A fitted model's guesses (not first-principles results):

Calculations on O hopping between interstitial positions in tetragonal Sr10In2RuO14 in P4/mmm (path: the easiest) with ML-r²SCAN on a learned potential's paths yield a migration energy ΔE_m of 1.09 eV. Calculations on Te vacancy hopping in monoclinic Ca3Sn4Te8 in C2/m (path: the easiest) with ML-r²SCAN on a learned potential's paths yield a migration energy ΔE_m of 1.08 eV. Calculations on In hopping between interstitial positions in cubic ordered Ga0.75In0.25As in P-43m (ion charge: 3, path: the easiest) with ML-r²SCAN on a learned potential's paths yield a migration energy ΔE_m of 0.80 eV. Calculations on Ni vacancy hopping in rhombohedral Ni in R-3m (path: the easiest) with ML-r²SCAN+rVV10 on a learned potential's paths yield a migration energy ΔE_m of 1.03 eV. With ML-HSE06 on a learned potential's paths, we obtain for Cr vacancy hopping in orthorhombic ZnAlCrS4 in Imma (ion charge: 1, path: the easiest) a migration energy ΔE_m of 1.90 eV. Calculations on Al vacancy hopping in hexagonal Al5Si3 in P6_3/mcm (path: the easiest) with ML-r²SCAN on a learned potential's paths yield a migration energy ΔE_m of 0.56 eV. With ML-r²SCAN on a learned potential's paths, we obtain for Ge hopping between interstitial positions in monoclinic Ba3Si2Ge4 in C2/m (path: the easiest) a migration energy ΔE_m of 0.45 eV. Calculations on Zr migration by the vacancy mechanism in Zr(HPO4)F2 in Pma2 (charge: 1, path: the easiest) with ML-r²SCAN+rVV10 on a learned potential's paths yield a migration energy ΔE_m of 2.55 eV. With ML-r²SCAN+U on a learned potential's paths, we obtain for Ba migration by the interstitial mechanism in Ba2Ga6Se13 in C2/m (charge: 2, path: the easiest) a migration energy ΔE_m of 1.00 eV. Calculations on Cd migration by the interstitial mechanism in Cd2OS in I-42d (charge: 2, path: the easiest) with ML-HSE06 on a learned potential's paths yield a migration energy ΔE_m of 0.34 eV. With ML-r²SCAN on a learned potential's paths, we obtain for Ru vacancy hopping in trigonal Ru3Ga3Ge2SbO14 in P321 (ion charge: 2, path: the easiest) a migration energy ΔE_m of 2.61 eV. Calculations on Lu vacancy hopping in tetragonal Lu2Ge2S7 in P4_12_12 (ion charge: 3, path: the easiest) with ML-r²SCAN on a learned potential's paths yield a migration energy ΔE_m of 1.45 eV. With ML-HSE06 on a learned potential's paths, we obtain for Ni hopping between interstitial positions in cubic NiO (ion charge: 2, path: the easiest) a migration energy ΔE_m of 1.16 eV. Calculations on Sb migration by the vacancy mechanism in Nd2Mn3Sb4S12 in P-1 (charge: 1, path: the easiest) with ML-HSE06 on a learned potential's paths yield a migration energy ΔE_m of 1.04 eV. Calculations on O vacancy hopping in trigonal Tl2TeO6 in P321 (ion charge: -2, path: the easiest) with ML-r²SCAN on a learned potential's paths yield a migration energy ΔE_m of 0.75 eV. Calculations on S vacancy hopping in orthorhombic BaSiSe2S in Pnma (ion charge: -2, path: the easiest) with ML-r²SCAN+rVV10 on a learned potential's paths yield a migration energy ΔE_m of 0.87 eV.